Estimated by a model fitted to DFT

crystal, theory, remark, result
W (100) [Im-3m] on a PrBr3 (11-20) [P63/m] substrate, ML-r²SCAN+rVV10, this method failed a lab check: work of separation, work per unit area to separate the interface into two free surfaces 0.8 J m-2
KErS2 (0001) [R-3m] on a Mg2Ge (111) [Fm-3m] substrate, ML-r²SCAN+rVV10, -, work per unit area to separate the interface into two free surfaces 0.3 J m-2
P63/mmc La(0001) on P4/mmm FeNi(101), ML-r²SCAN+rVV10, -, work per unit area to separate the interface into two free surfaces 2.9 J m-2
WB (001) [I41/amd] on a KInTe2 (211) [I4/mcm] substrate, ML-r²SCAN+rVV10, this method failed a lab check: work of separation, work per unit area to separate the interface into two free surfaces 0.9 J m-2
Pt (001)/NaF (001) (rock salt type) interface, ML-r²SCAN+rVV10, this method failed a lab check: a work of adhesion's change between two substrates, reversible work per unit area to separate the interface into two free surfaces 0.5 J m-2
Pt (111) [Fm-3m] on a Pd3Sn (100) [Pm-3m] substrate, ML-r²SCAN+rVV10, -, work per unit area to separate the interface into two free surfaces 3.6 J m-2
MnSb (10-10) [P63/mmc] on a NbGe2 (10-10) [P6222] substrate, ML-r²SCAN+rVV10, -, work per unit area to separate the interface into two free surfaces 1.9 J m-2
Pt (100) [Fm-3m] on a Tc (10-11) [P63/mmc] substrate, ML-r²SCAN+rVV10, -, work per unit area to separate the interface into two free surfaces 5.6 J m-2
IrF3 (10-14) [R-3c] on a BaTiF6 (01-12) [R-3m] substrate, ML-r²SCAN+rVV10, -, work per unit area to separate the interface into two free surfaces 2 J m-2
TaO2 (110) [P42/mnm] on a Sn (101) [I41/amd] substrate, ML-r²SCAN+rVV10, -, work per unit area to separate the interface into two free surfaces 1 J m-2
P63/mmc Ti2AlN(10-10) on F-43m SiC(110), ML-r²SCAN+rVV10, this method failed a lab check: work of separation, work per unit area to separate the interface into two free surfaces 2.5 J m-2
Fm-3m Pt(100) on Pm-3m NdHg(111), ML-r²SCAN+rVV10, -, work per unit area to separate the interface into two free surfaces 4.2 J m-2
Cmcm YGe3(010) on I-4 ZnAl2Se4(100), ML-r²SCAN+rVV10, this method failed a lab check: work of separation, work per unit area to separate the interface into two free surfaces 1.4 J m-2
NbSi2 (0001) [P6222] on a MgO2H2 (0001) [P-3m1] substrate, ML-r²SCAN+rVV10, this method failed a lab check: work of separation, work per unit area to separate the interface into two free surfaces 0.5 J m-2
MoO2 (010) [P21/c] on a CuGaS2 (103) [I-42d] substrate, ML-r²SCAN+rVV10, this method failed a lab check: work of separation, work per unit area to separate the interface into two free surfaces 0.9 J m-2
Pd3Te2 (110) [Cmcm] on a TaRu (111) [P4/mmm] substrate, ML-r²SCAN+rVV10, -, work per unit area to separate the interface into two free surfaces 3.7 J m-2